Properties predicted by machine learning for materials that may not exist (not first-principles results):

compound; symmetry; functional; result
orthorhombic BiYSiO₅; Pbca; ML-r²SCAN, averaged at 300 K, over all directions; average hole effective mass 5 m₀
monoclinic CuNa₃H₄; C2; ML-r2SCAN meta-GGA; hole effective mass 2.0 m₀
quadruple perovskite strontium copper titanate; -; ML-r2SCAN meta-GGA; hole effective mass 3.0 m₀
BiSbSe; P213; ML-r2SCAN meta-GGA; hole effective mass 0.3 m₀
trigonal MgBi₄Te₇; P3̄m1; ML-r²SCAN+rVV10; hole effective mass 0.4 m₀
Sr4TeS3; P2/c; ML-r²SCAN+rVV10; hole effective mass 0.8 m₀
orthorhombic Ca₂Li₂SiTe; Pmc2₁; ML-r²SCAN, averaged at 300 K; average hole effective mass 0.4 m₀
tetragonal AsH₄InCl₄; I4₁/a; ML-r²SCAN+rVV10; hole effective mass 6 m₀
GdIn3O6; Ibca; ML-r²SCAN, averaged at 300 K, over all directions; average hole effective mass 4 m₀
monoclinic ZrAgKTe₃; P2₁/m; ML-r²SCAN+rVV10; hole effective mass 0.5 m₀
trigonal Ca₂Na₁₄O₉; P3̄; ML-r2SCAN meta-GGA; hole effective mass 16 m₀
monoclinic ZnNa₂Si₃O₈; P2₁; ML-r2SCAN meta-GGA; hole effective mass 10 m₀
La3AsTe6; Cmc21; ML-r²SCAN+rVV10; hole effective mass 1.0 m₀
C14H15N3OS2; P-1; ML-r²SCAN+rVV10; hole effective mass 8 m₀
monoclinic Np₂LiRb₃S₆; C2/m; ML-r²SCAN+rVV10; hole effective mass 14 m₀
triclinic In₂Tl₈Te₉Se₄; P1; ML-r²SCAN+rVV10; hole effective mass 0.9 m₀
Cd3Mn2Te5; I-4m2; ML-r²SCAN+rVV10; hole effective mass 1.0 m₀
monoclinic PtFe₂O₅; C2/c; ML-r²SCAN+U; hole effective mass 2.5 m₀
Ba7Ta4MoO20; P3m1; ML-r2SCAN meta-GGA; hole effective mass 6 m₀
cubic TiLaF₆; Fm3̄m; ML-r²SCAN+U; hole effective mass 14 m₀
cubic Zn₉Si₂Ag₆W₃O₂₂; P2₁3; ML-r2SCAN meta-GGA; hole effective mass 10 m₀
rhombohedral Mn₃TeS₂Cl₁₈; R3̄c; ML-r²SCAN+rVV10; hole effective mass 14 m₀
monoclinic ZrCa₂O₄; C2/m; ML-r2SCAN meta-GGA; hole effective mass 2.1 m₀
monoclinic AuHF₆; C2; ML-r²SCAN+rVV10; hole effective mass 6 m₀
Ca2ZnSb2; Ibam; ML-r²SCAN+rVV10; hole effective mass 0.4 m₀
orthorhombic Al₃GaN₄; Pmn2₁; ML-r²SCAN+rVV10; hole effective mass 1.6 m₀
triclinic Zr₆Ca₂SrO₁₅; P1̄; ML-r2SCAN meta-GGA; hole effective mass 6 m₀
Mg2IClF2; P4mm; ML-r²SCAN+rVV10; hole effective mass 1.2 m₀
Rb2RuO4; Pnma; ML-r2SCAN meta-GGA; hole effective mass 24 m₀
triclinic C₈H₁₆N₂O₈S₂; P1̄; ML-r²SCAN+rVV10; hole effective mass 11 m₀
monoclinic GaMnFCl₄; C2/m; ML-r²SCAN+U+rVV10; hole effective mass 7 m₀
triclinic Pd₂GeP₂Se; P1̄; ML-r²SCAN+rVV10; hole effective mass 0.5 m₀